According to ML-DFT (r2SCAN), Mg5Cu (P4/mmm) has an average imaginary part of the interband relative permittivity (800–2500 nm) of 54.
At the ML-DFT (r2SCAN) level, monoclinic MnBeAlGaCu (Cm) shows an average imaginary part of the interband relative permittivity (800–2500 nm) of 38.
At the ML-DFT (r2SCAN) level, orthorhombic PdAg14Au (Amm2) shows an average imaginary part of the interband relative permittivity (800–2500 nm) of 19.
At the ML-r2SCAN+rVV10 level, hexagonal Sr6Ag3Sn5Hg3Sb5 (P63/mmc) shows an average imaginary part of the interband relative permittivity (800–2500 nm) of 12.
According to ML-DFT (r2SCAN), orthorhombic Sn3Mn2Sb3 (Cmcm) has an average imaginary part of the interband relative permittivity (800–2500 nm) of 63.
According to ML-r2SCAN+rVV10, monoclinic Y4RhPTe2 (P2/m) has an average imaginary part of the interband relative permittivity (800–2500 nm) of 10.
According to ML-DFT (r2SCAN), trigonal CoGe2Pd7Rh25 (P3m1) has an average imaginary part of the interband relative permittivity (800–2500 nm) of 92.
According to ML-DFT (r2SCAN), monoclinic Ce3ONS2 (C2/m) has an average imaginary part of the interband relative permittivity (800–2500 nm) of 5.
At the ML-DFT (r2SCAN) level, tetragonal CrMn2Pd (P4/mmm) shows an average imaginary part of the interband relative permittivity (800–2500 nm) of 19.
According to ML-DFT (r2SCAN), tetragonal Sc4CoCu (P4/mmm) has an average imaginary part of the interband relative permittivity (800–2500 nm) of 32.
According to ML-DFT (r2SCAN), SmY6Ti3Ga6Re2 (Cmcm) has an average imaginary part of the interband relative permittivity (800–2500 nm) of 32.
At the ML-DFT (r2SCAN) level, Ca6Ru2Ga (Immm) shows an average imaginary part of the interband relative permittivity (800–2500 nm) of 30.
According to ML-DFT (r2SCAN), orthorhombic ZrTaHf (Imma) has an average imaginary part of the interband relative permittivity (800–2500 nm) of 43.
At the ML-DFT (r2SCAN) level, NiIr4Sn3 (R-3m) shows an average imaginary part of the interband relative permittivity (800–2500 nm) of 36.
At the ML-DFT (r2SCAN) level, rhombohedral La2Mg2Al15 (R-3m) shows an average imaginary part of the interband relative permittivity (800–2500 nm) of 86.
According to ML-DFT (r2SCAN), tetragonal Ca2ScIr3Ge4 (P-4m2) has an average imaginary part of the interband relative permittivity (800–2500 nm) of 39.
At the ML-DFT (r2SCAN) level, tetragonal VCo2GaPd (P4/mmm) shows an average imaginary part of the interband relative permittivity (800–2500 nm) of 35.
According to ML-DFT (r2SCAN), monoclinic Ti8Cu6NiSn3Ru10 (Pm) has an average imaginary part of the interband relative permittivity (800–2500 nm) of 30.
According to ML-DFT (r2SCAN), NpV2 (R3m) has an average imaginary part of the interband relative permittivity (800–2500 nm) of 67.
According to ML-DFT (r2SCAN), orthorhombic NbPt3Zn2 (Cmmm) has an average imaginary part of the interband relative permittivity (800–2500 nm) of 37.
At the ML-DFT (r2SCAN) level, orthorhombic Mg5Rh6Al (Immm) shows an average imaginary part of the interband relative permittivity (800–2500 nm) of 18.
At the ML-DFT (r2SCAN) level, tetragonal Mg4PdZn (I422) shows an average imaginary part of the interband relative permittivity (800–2500 nm) of 51.
According to ML-r2SCAN+rVV10, PPt (P63/mmc) has an average imaginary part of the interband relative permittivity (800–2500 nm) of 24.
According to ML-DFT (r2SCAN), ZrAgAs2 (Amm2) has an average imaginary part of the interband relative permittivity (800–2500 nm) of 24.